These notes report only estimates from a machine-learned model of what the named methods would give, not calculations or measurements. Some random noise has been added.

[ML-HSE06] The binding energy (cost of moving the two defects far apart, all species neutral) for the 1NN complex of substitutional F on the O site with one As atom in place of a host O atom in zircon, ZrSiO4 is 3.1 eV.
For a system consisting of the Ba_Si substitutional defect next to one O atom in an interstitial position in silicon, the ML-HSE06 defect binding energy (pair and separate parts all uncharged, positive means bound) is about 1.8 eV.
System: Bi on the S sublattice in the first coordination shell of a vacancy left by a missing Zn atom in ZnS (remark: all defects neutral); functional: ML-HSE06; defect-pair binding energy: about 2.0 eV.
The ML-r2SCAN+rVV10 value of the interfacial work of separation (both surfaces relaxed, impurity retained by the one that binds it more strongly) for Be(0001) bonded to Nb-ended NbB2(0001) (aluminium diboride structure) with 3.4 atoms of Si per square nanometre in between (remark: this method has passed no lab check, and failed one on pairs that react) is about 3.1 J/m2.
Property: separation energy per unit area (after relaxation, impurity kept on the side that minimizes the energy); system: the Re(0001)/WO3(010) (monoclinic tungsten trioxide structure) boundary decorated with Cl at an areal density of 8.1 nm^-2 (remark: not checked against measurements); ML-r2SCAN value: 0.10 J/m².
In the case of a single Ta atom replacing Si and the Ru_i defect side by side in 3C-SiC, the neutral binding energy (referenced to the two isolated neutral defects, positive if pairing is favoured) from ML-HSE06 is 1.13 eV.
For the separation energy per unit area (after relaxation, impurity kept on the side that minimizes the energy) for Ag(111) on Ta-ended TaN(0001) (ε-TaN structure) with 5.4 S atoms per square nanometre where the two meet (remark: this method has passed no lab check, and failed one on pairs that react), the ML-r2SCAN+rVV10 value is 1.0 J/m².
The complex binding energy (sum of the two neutral formation energies minus that of the neutral pair) for an extra Cr atom between lattice sites in the first coordination shell of an extra Sc atom between lattice sites in anatase TiO2, according to ML-HSE06, is 0.0 eV.
We consider vanadium occupying one Ge site and an extra Pd atom between lattice sites on neighbouring sites in SiGe, for which the ML-HSE06 pair stabilization energy (energy saved by combining two neutral defects into a neutral complex) is 0.85 eV.
Note on C at a site normally held by Ge and one H atom in an interstitial position side by side in Ge (Fd-3m): neutral binding energy (referenced to the two isolated neutral defects, positive if pairing is favoured) with ML-HSE06 is about 1.06 eV.
The short answer is that the ML-HSE06 pair binding energy for the defect formed when a vacant N site captures a single Li interstitial in Si2N2O (remark: all defects neutral) is about 4.1 eV.
The short answer is that the ML-HSE06 pair binding energy (neutral charge states, negative if unbound) for an extra Zr atom between lattice sites as a nearest neighbour of Pt occupying one Ge site in SiGe, ordered as zinc blende (the real alloy is random) is 1.4 eV.
